Machine-learning estimates, not calculations

A pair made of a Ga dopant on a Si site and a N dopant on a Si site (GaSi–NSi) in zinc-blende silicon carbide was studied in ML-predicted HSE06 hybrid DFT, where its association energy (neutral defects, positive means attraction) equals 2.45 eV.
A pair made of a Ba dopant on a Hf site and a Se dopant on an O site (BaHf–SeO) in monoclinic hafnium oxide in P2_1/c, monoclinic was studied in estimated HSE06 hybrid DFT (remark: shallow levels aren't counted), where its (4+/2+) defect level above the top of the valence band equals 1.37 eV.
Within surrogate HSE06 hybrid DFT, a pair made of a Fe dopant on a Ga site and a W dopant on a Ga site (FeGa–WGa) in beta-gallium oxide is found to have an association energy (neutral defects, positive means attraction) of 0.25 eV.
A pair made of a B dopant on a Zr site and interstitial Cl (B_Zr–Cl_i) in m-zirconia was studied in surrogate HSE06 hybrid DFT (remark: shallow levels aren't counted), where its (0/-) defect level above the top of the valence band equals 2.6 eV.